Values estimated by a neural network for materials that may not exist (not simulated directly):

* Gd2Re3B6 in C2/c: ML-r2SCAN meta-GGA (remark: without LO-TO splitting) top optical phonon 822 cm⁻¹
* CaHg3Ru4O12 in R3: ML-r2SCANh (remark: without LO-TO splitting) top optical phonon 671 cm⁻¹
* RaZnO2 in P3121, trigonal: ML-r2SCAN meta-GGA (remark: without LO-TO splitting) top optical phonon 614 cm⁻¹
* TiCo2 in P6/mmm, hexagonal: ML-r2SCAN meta-GGA (remark: without LO-TO splitting) top optical phonon 312 cm⁻¹
* Na4Cu2GeSnO8 in P-1: ML-r2SCAN+U (remark: without LO-TO splitting) top optical phonon 698 cm⁻¹
* Ca7La7GdTi8Fe7O45 in R-3: ML-r2SCAN+U (remark: without LO-TO splitting) top optical phonon 777 cm⁻¹
* ErCuOS in P212121: ML-PBEsol+U (remark: without LO-TO splitting) top optical phonon 572 cm⁻¹
* Ac3Pr3Au2O12 in P2/m, monoclinic: ML-r2SCANh (remark: without LO-TO splitting) top optical phonon 639 cm⁻¹
* In3AlSb4 in I-42m, tetragonal: ML-r2SCAN+rVV10 (remark: without LO-TO splitting) top optical phonon 305 cm⁻¹
* Ca2GaTaO6 in C2/m: ML-r2SCAN meta-GGA (remark: without LO-TO splitting) top optical phonon 837 cm⁻¹
* Ba2Cu2CrF12 in P-1, triclinic: ML-r2SCAN meta-GGA (remark: without LO-TO splitting) top optical phonon 582 cm⁻¹
* MgI2 (magnesium diiodide) in C2/m, monoclinic: ML-r2SCAN+U+rVV10 (remark: without LO-TO splitting) top optical phonon 261 cm⁻¹
* MgCo4O8 in C2/m, monoclinic: ML-r2SCAN+U (remark: without LO-TO splitting) top optical phonon 661 cm⁻¹
* BiMgO2F in P4mm, tetragonal: ML-r2SCAN+rVV10 (remark: without LO-TO splitting) top optical phonon 597 cm⁻¹
* BeGaAsTe in P3m1, trigonal: ML-r2SCAN+rVV10 (remark: without LO-TO splitting) top optical phonon 526 cm⁻¹
* PbScBrO6 in P312, trigonal: ML-r2SCAN meta-GGA (remark: without LO-TO splitting) top optical phonon 679 cm⁻¹
* ZnBAlTe2Se2 in Cmce, orthorhombic: ML-r2SCAN+rVV10 (remark: without LO-TO splitting) top optical phonon 614 cm⁻¹
* YMn(CO3)2 in P-31c, trigonal: ML-r2SCAN+U (remark: without LO-TO splitting) top optical phonon 1438 cm⁻¹
* SrCa3Te4 in P63mc: ML-r2SCAN meta-GGA (remark: without LO-TO splitting) top optical phonon 202 cm⁻¹
* LiO2 (lithium superoxide) in Pnnm, orthorhombic: ML-r2SCAN meta-GGA (remark: without LO-TO splitting) top optical phonon 1191 cm⁻¹
* Na6Pb3As4S16 in R3m: ML-r2SCAN meta-GGA (remark: without LO-TO splitting) top optical phonon 416 cm⁻¹
* Ca2CdZn2Se5 in I-4m2: ML-HSEsol (remark: without LO-TO splitting) top optical phonon 275 cm⁻¹
* Rh4Zr3Te4 in P-43m, cubic: ML-r2SCAN meta-GGA (remark: without LO-TO splitting) top optical phonon 222 cm⁻¹
* Li6Zn5SnSb4 in I-4: ML-r2SCAN+rVV10 (remark: without LO-TO splitting) top optical phonon 332 cm⁻¹